ML-HSE06 + SOC predicts that In0.5Ga0.5As/AlSb on GaSb(001) (remark: this method failed a lab check) has an electron barrier from the first layer into the second of 1.31 eV.